Estimates for ideal, clean interfaces

Pb(111) bonded to Ni$_2$B(101) (CuAl2 type) was studied in ML-r²SCAN+rVV10 (remark: this method has passed no lab check, and failed one on pairs that react), where its work of separation equals 2.4 J/m².
Within ML-r²SCAN+rVV10, Pt3Sn(111) on ZnF2(110) (rutile structure) (remark: this method failed a lab check: a work of adhesion's change between two substrates) is found to have a work of separation of 0.8 J/m².
Within ML-r²SCAN+rVV10, I4/mmm NbPd3(001) on P42/n Zr3Ge(100) is found to have a work of separation of 3.9 J/m².
cubic V(110) on top of trigonal CaMg$_2$Bi$_2$(10$\bar{1}$1) was studied in ML-r²SCAN+rVV10 (remark: this method failed a lab check: work of separation), where its work of separation equals 1.7 J/m².
rhombohedral Al$_2$O$_3$(0001) on top of hexagonal Zr$_2$N$_2$S(0001) was studied in ML-r²SCAN+rVV10, where its work of separation equals 1.3 J/m².
Within ML-r²SCAN+rVV10, cubic TiIr$_3$(110) on top of cubic Pd(100) is found to have a work of separation of 4.9 J/m².
orthorhombic Mo$_2$C(101) on top of hexagonal GaS(0001) was studied in ML-r²SCAN+rVV10 (remark: this method failed a lab check: work of separation), where its work of separation equals 1.1 J/m².
Within ML-r²SCAN+rVV10, tetragonal CdZnTe$_2$(112) [zincblende (110)] on top of rhombohedral KSmS$_2$(10$\bar{1}$4) is found to have a work of separation of 0.4 J/m².
trigonal CaSb$_2$O$_6$(10$\bar{1}$1) on top of InSe(0001) [P6$_3$/mmc] was studied in ML-r²SCAN+rVV10, where its work of separation equals 0.3 J/m².
trigonal Ta$_2$C(10$\bar{1}$0) on top of monoclinic CaGa$_4$O$_7$(100) was studied in ML-r²SCAN+rVV10 (remark: this method failed a lab check: work of separation), where its work of separation equals 3.3 J/m².
cubic SrTiO$_3$(100) on top of orthorhombic SiSe$_2$(010) was studied in ML-r²SCAN+rVV10, where its work of separation equals 0.4 J/m².
Within ML-r²SCAN+rVV10, Fm-3m TiN(100) on Pm-3m BaNbO3(111) is found to have a work of separation of 2 J/m².
tetragonal BaCu$_2$O$_2$(001) on top of tetragonal NdOBr(001) was studied in ML-r²SCAN+rVV10, where its work of separation equals 0.5 J/m².
cubic CuI(110) on top of tetragonal PbClF(001) was studied in ML-r²SCAN+rVV10, where its work of separation equals 0.2 J/m².
Within ML-r²SCAN+rVV10, Cu(111) bonded to Co-terminated CoSi(111) (FeSi type) (remark: this method has passed no lab check, and failed one on pairs that react) is found to have a work of separation of 2.9 J/m².
K(110) bonded to LaScO$_3$(010) (orthorhombic perovskite type) was studied in ML-r²SCAN+rVV10 (remark: this method failed a lab check: a work of adhesion's change between two substrates), where its work of separation equals 0.8 J/m².
Within ML-r²SCAN+rVV10, Im-3m Mo(100) on Pmmn TaNi3(010) is found to have a work of separation of 4.9 J/m².
Within ML-r²SCAN+rVV10, Cmcm Nb2B3(010) on P3121 IrGe4(0001) is found to have a work of separation of 3.6 J/m².
Within ML-r²SCAN+rVV10, rhombohedral Zr$_3$O(11$\bar{2}$3) on top of tetragonal Zr$_3$GeO$_8$(101) (remark: this method failed a lab check: work of separation) is found to have a work of separation of 3.1 J/m².
hexagonal Zr$_5$Ge$_3$(10$\bar{1}$0) on top of cubic ScAl$_3$(110) was studied in ML-r²SCAN+rVV10, where its work of separation equals 3.1 J/m².
Within ML-r²SCAN+rVV10, rhombohedral PdCoO$_2$(0001) on top of tetragonal Sr$_4$P$_2$O(101) (remark: this method failed a lab check: work of separation) is found to have a work of separation of 2.6 J/m².
Ag(001) on C-ended WC(0001) (tungsten carbide structure) was studied in ML-r²SCAN+rVV10 (remark: this method has passed no lab check, and failed one on pairs that react), where its work of separation equals 2.6 J/m².
cubic NbIr$_3$(110) on top of cubic Ge(100) was studied in ML-r²SCAN+rVV10 (remark: this method failed a lab check: work of separation), where its work of separation equals 3.6 J/m².
cubic Fe$_3$Al(100) on top of cubic HoTl(110) was studied in ML-r²SCAN+rVV10, where its work of separation equals 2.8 J/m².
cubic TiN(100) on top of cubic CaS(100) was studied in ML-r²SCAN+rVV10 (remark: this method failed a lab check: work of separation), where its work of separation equals 0.5 J/m².
cubic RhSi(110) on top of cubic NdZn(110) was studied in ML-r²SCAN+rVV10, where its work of separation equals 2.8 J/m².
cubic RuAl(110) on top of cubic ZnS(100) was studied in ML-r²SCAN+rVV10 (remark: this method failed a lab check: work of separation), where its work of separation equals 2.2 J/m².
Within ML-r²SCAN+rVV10, P4/mmm PdHg(101) on I4/mcm Ta2Ni(110) is found to have a work of separation of 3.6 J/m².
tetragonal MnO$_2$(100) on top of monoclinic SrBiO$_3$(010) was studied in ML-r²SCAN+rVV10, where its work of separation equals 2 J/m².
Within ML-r²SCAN+rVV10, cubic Pt(111) on top of hexagonal Pt$_2$Ge(10$\bar{1}$1) is found to have a work of separation of 3.3 J/m².
cubic FeS$_2$(100) on top of cubic KBr(100) was studied in ML-r²SCAN+rVV10, where its work of separation equals 0.3 J/m².
R-3m Ba3Nb2O8(01-12) on P4/nmm CaHCl(001) was studied in ML-r²SCAN+rVV10, where its work of separation equals 0.4 J/m².